Estimated by a model fitted to DFT

## D8m V₅Si₃(100)/tetragonal InBi(001)
ML-r2SCAN+rVV10 results
separation work: 2.3 J/m^2

## marcasite-type NiSb₂(101)/cubic CeO₂(111)
ML-r2SCAN+rVV10 results
remark: this method failed a lab check: work of separation
separation work: 0.7 J/m^2

## P4/mmm TiAlN2(001) [rock salt (100)] on Pnma YF3(010)
ML-r2SCAN+rVV10 results
remark: this method failed a lab check: work of separation
separation work: 1 J/m^2

## cubic MgAu(100)/cubic BaSe(100)
ML-r2SCAN+rVV10 results
remark: this method failed a lab check: work of separation
separation work: 0.8 J/m^2

## monoclinic NbAs₂(101̄)/L21 Co₂FeGa(111)
ML-r2SCAN+rVV10 results
separation work: 3.1 J/m^2

## cubic LaZn(110)/cubic YIr₂(111)
ML-r2SCAN+rVV10 results
separation work: 3 J/m^2

## HfC(110)/AgMg(110) interface
ML-r2SCAN+rVV10 results
remark: this method has passed no lab check, and failed one on pairs that react
ideal work of separation (W_sep): 2.8 J/m^2

## Immm Nb3B4(001) on Fm-3m Al(111)
ML-r2SCAN+rVV10 results
separation work: 3.6 J/m^2

## AlB2-type YbSi₂(112̄0)/hexagonal Hf₂S(101̄2)
ML-r2SCAN+rVV10 results
separation work: 2.5 J/m^2

## rhombohedral RbTmO₂(0001)/cubic ZnTe(110)
ML-r2SCAN+rVV10 results
separation work: 0.2 J/m^2

## orthorhombic MgSiN₂(010)/monoclinic HfZrO₄(001) [ferroelectric hafnia (100)]
ML-r2SCAN+rVV10 results
separation work: 3.1 J/m^2

## orthorhombic Ni₂Si(101)/α-Ga(100)
ML-r2SCAN+rVV10 results
separation work: 2.7 J/m^2

## P212121 GeF2(101) on P63/mmc BN(0001)
ML-r2SCAN+rVV10 results
separation work: 0.2 J/m^2

## P63/m Nb3Se4(11-20) on P42/nmc HfO2(001)
ML-r2SCAN+rVV10 results
remark: this method failed a lab check: work of separation
separation work: 0.9 J/m^2

## I4/m Ba2CaWO6(110) on Im-3 IrP3(100)
ML-r2SCAN+rVV10 results
separation work: 1.4 J/m^2

## Fm-3m PbF2(110) on Pnma SrSnO3(001)
ML-r2SCAN+rVV10 results
separation work: 1 J/m^2

## VSi₂(0001)/Pb(001) interface
ML-r2SCAN+rVV10 results
remark: this method has passed no lab check, and failed one on pairs that react
ideal work of separation (W_sep): 1.4 J/m^2

## orthorhombic perovskite SrNbO₃(010)/orthorhombic Bi₂MoO₆(100)
ML-r2SCAN+rVV10 results
remark: this method failed a lab check: work of separation
separation work: 1.7 J/m^2

## cubic Mo₃Ge(100)/tetragonal Fe₂B(101)
ML-r2SCAN+rVV10 results
separation work: 3.9 J/m^2

## tetragonal Ta₂Ni(211)/rhombohedral Bi(0001)
ML-r2SCAN+rVV10 results
separation work: 2.1 J/m^2

## P63/mmc Cr2AlC(0001) on Fm-3m ZrN(100)
ML-r2SCAN+rVV10 results
separation work: 2.9 J/m^2

## rhombohedral RbLaO₂(0001)/hexagonal TlInS₂(0001)
ML-r2SCAN+rVV10 results
separation work: 0.9 J/m^2

## orthorhombic Nb₂B₃(111)/trigonal CaI₂(0001)
ML-r2SCAN+rVV10 results
remark: this method failed a lab check: work of separation
separation work: 0.4 J/m^2

## bct In(101)/cubic BeS(111)A
ML-r2SCAN+rVV10 results
remark: this method failed a lab check: work of separation
separation work: 0.7 J/m^2

## R-3c LaAlO3(11-20) on C2/c Ta2O5(100)
ML-r2SCAN+rVV10 results
separation work: 1.3 J/m^2

## Fm-3m CdO(100) on I-42d AgAlSe2(110)
ML-r2SCAN+rVV10 results
separation work: 1 J/m^2

## cubic Ge(110)/orthorhombic CaTiO₃(010)
ML-r2SCAN+rVV10 results
separation work: 0.8 J/m^2

## anti-ThCr2Si2-type La₂BiO₂(103)/hexagonal WC(101̄1)
ML-r2SCAN+rVV10 results
separation work: 1.9 J/m^2

## tetragonal ZrH₂(101)/hexagonal NbN(101̄2)
ML-r2SCAN+rVV10 results
separation work: 3.5 J/m^2

## orthorhombic La₂TiO₅(100)/orthorhombic LaRhO₃(100)
ML-r2SCAN+rVV10 results
separation work: 2.1 J/m^2

## inverse perovskite Ti₃InN(111)/cubic NiAl(111)
ML-r2SCAN+rVV10 results
separation work: 3.8 J/m^2

## P63/mmc ScTe(10-10) on Fm-3m Al(110)
ML-r2SCAN+rVV10 results
separation work: 0.5 J/m^2